Estimates, from a fitted model

Columns: ML-estimated shear modulus [GPa]; ML-estimated thermal conductivity κ [W/(m K)]; ML-estimated Young's modulus [GPa]; ML-estimated bulk modulus [gigapascals]; ML-estimated formation enthalpy [eV per atom]
HoGa3(EuO3)4 (space group R32) is 64 4.1 170 150 -3.09
Nb₂AlN (space group No. 194) is 113 24 280 200 -0.85
La₂MoO₄ is 56 3.8 150 130 -3.12
Ti₀.₅Ge₀.₅O₂ is 97 5.0 260 220 -2.60
La₀.₉Ga₀.₁N is 52 2.1 130 110 -1.48
Rb₀.₇K₀.₃TmC₂O₆ is 27.2 1.7 68 54 -2.39
ZnSiNi2P2 (space group F-43m) is 61 13 160 130 -0.46